Values estimated by a neural network

When amorphous Ba51Si31Ta18 oxynitride with 14% N is calculated with an ML model of a learned potential, the density (d) is 4.98 g/cm3.
When amorphous Se60Ta35Mg5 oxide is calculated with an ML model of a learned potential, the density (d) is 4.78 g/cm3.
When amorphous Ge24Al17As16Se43 is calculated with an ML model of a learned potential, the density (d) is 4.30 g/cm3.
When non-crystalline 69.4SiO2·17.6La2O3·12.9TiO2 is calculated with an ML model of a learned potential, the density (d) is 3.70 g/cm3.